Estimated by a model fitted to DFT

surrogate r2SCAN+rVV10 predicts that C40 NbGe2 (0001) on a cubic NdB6 (111) substrate has an ideal work of separation of 2.2 J/m². surrogate r2SCAN+rVV10 gives F-43m GaSb(110) on I-42d SiO2(100) an ideal work of separation of 1.43 J/m². surrogate r2SCAN+rVV10 gives Cmcm CrB(010) on P-3m1 ZrTe2(0001) an ideal work of separation of 1.6 J/m². surrogate r2SCAN+rVV10 predicts that tetragonal Nb3B2 (100) on a cubic PtAl (111) substrate has an ideal work of separation of 4.55 J/m². surrogate r2SCAN+rVV10 predicts that CrB-type NiB (111) on a hexagonal MnSb (10-10) substrate has an ideal work of separation of 1.91 J/m². surrogate r2SCAN+rVV10 predicts that P63/mmc Nb2AlC(0001) on C2/m BiS2(110) (remark: this method failed a lab check: work of separation) has an ideal work of separation of 3.83 J/m². surrogate r2SCAN+rVV10 predicts that P63/mmc Ti3AlC2(0001) on I4/mmm OsAl2(101) (remark: this method failed a lab check: work of separation) has an ideal work of separation of 3.81 J/m². surrogate r2SCAN+rVV10 gives orthorhombic CoB (110) on a fcc Al (100) substrate an ideal work of separation of 3.61 J/m². surrogate r2SCAN+rVV10 predicts that fcc Cu (100) on a hexagonal Nb3Se4 (11-20) substrate has an ideal work of separation of 1.22 J/m². surrogate r2SCAN+rVV10 predicts that bcc Na (110) on a trigonal IrGe4 (0001) substrate has an ideal work of separation of 1.36 J/m². surrogate r2SCAN+rVV10 predicts that cubic AlAs (110) on a rhombohedral KHoS2 (0001) substrate has an ideal work of separation of 0.2 J/m². surrogate r2SCAN+rVV10 gives F-43m NiMnSb(111) on P3121 IrGe4(0001) an ideal work of separation of 2.87 J/m². surrogate r2SCAN+rVV10 predicts that F-43m BN(100) on R-3m MgCN2(01-12) has an ideal work of separation of 1.68 J/m². surrogate r2SCAN+rVV10 predicts that Fd-3m NdPt2(100) on Fm-3m Rh(100) has an ideal work of separation of 4.11 J/m². surrogate r2SCAN+rVV10 gives P63/mmc Ru(0001) on P-3m1 Sb2Te(0001) an ideal work of separation of 2.24 J/m². surrogate r2SCAN+rVV10 gives cubic Co2MnGa (100) on an orthorhombic Hf3AlN (001) substrate an ideal work of separation of 4.42 J/m². surrogate r2SCAN+rVV10 predicts that the Rh (111)/CeO2 (111) interface (remark: this method failed a lab check: a work of adhesion's change between two substrates) has an ideal work of separation of 1.68 J/m². surrogate r2SCAN+rVV10 gives monoclinic Ta6S (10-1) on a bcc W (110) substrate an ideal work of separation of 4.77 J/m². surrogate r2SCAN+rVV10 gives bcc Cr (110) on a tetragonal AgInSe2 (110) substrate (remark: this method failed a lab check: work of separation) an ideal work of separation of 2.13 J/m². surrogate r2SCAN+rVV10 predicts that fcc Rh (100) on a tetragonal PbTiO3 (210) substrate (remark: this method failed a lab check: work of separation) has an ideal work of separation of 1.88 J/m². surrogate r2SCAN+rVV10 gives Pnma Cr3C2(001) on R-3c PrAlO3(01-12) (remark: this method failed a lab check: work of separation) an ideal work of separation of 1.89 J/m². surrogate r2SCAN+rVV10 predicts that C15 LuIr2 (110) on a rhombohedral MgPdF6 (01-12) substrate (remark: this method failed a lab check: work of separation) has an ideal work of separation of 5.49 J/m². surrogate r2SCAN+rVV10 predicts that fcc Al (100) on a fcc Co (100) substrate has an ideal work of separation of 4.32 J/m². surrogate r2SCAN+rVV10 gives cubic ZrIr3 (100) on an orthorhombic BaMgF4 (010) substrate (remark: this method failed a lab check: work of separation) an ideal work of separation of 1.04 J/m².